Machine-learning estimates, not calculations

ML-r²SCAN+rVV10 gives Pnma Fe3C(010) on P-31m PbSb2O6(11-20) (remark: this method failed a lab check: work of separation) an interface separation energy of 3.1 J/m2.

ML-r²SCAN+rVV10 predicts that a film of K (110) on BaO-ended cubic perovskite-type BaSnO3 (001) (remark: this method failed a lab check: a work of adhesion's change between two substrates) has a work of interfacial separation per unit area of 0.5 J/m2.

ML-r²SCAN+rVV10 gives a film of Nb (110) on B-type pentoxide-type Ta2O5 (111) (remark: this method failed a lab check: a work of adhesion's change between two substrates) a work of interfacial separation per unit area of 2.1 J/m2.

ML-r²SCAN+rVV10 gives a film of In (101) on DyH2 (111) an interface separation energy of 1.4 J/m2.

ML-r²SCAN+rVV10 gives a film of VTc (110) on LiO (0001) (remark: this method failed a lab check: work of separation) an interface separation energy of 0.9 J/m2.

ML-r²SCAN+rVV10 predicts that a film of PtSi (100) on HfSi2 (001) has an interface separation energy of 2.7 J/m2.

ML-r²SCAN+rVV10 predicts that a film of FePd (101) on YScO3 (110) (remark: this method failed a lab check: work of separation) has an interface separation energy of 1.2 J/m2.

ML-r²SCAN+rVV10 predicts that P63/mmc Ho(10-11) on Fm-3m YH2(110) has an interface separation energy of 2 J/m2.